Estimates, from a fitted model

Columns: ML-estimated longitudinal sound velocity v_L [km/s]; ML-estimated total thermal conductivity [W/m·K]; ML-estimated bulk modulus [GPa]; ML-estimated Debye temperature Θ_D [K]
Mg2TiS4: 6.2 1.80 61 400
Mg1.9Sr0.1Si0.49Sb0.5N0.01: 5.6 2.02 47 390
GdY2: 3.54 8.4 40 210
Cu2Al0.07Ge0.93Se3 (Imm2, #44): 3.68 1.66 52 250
Mg2.94Zn0.06Bi2: 3.11 1.22 39 170
CaGe3Te4: 3.44 1.05 39 210
Rb2AgF3 (R-3, #148): 3.28 0.90 33 200
NdHo3S6: 4.71 1.50 79 280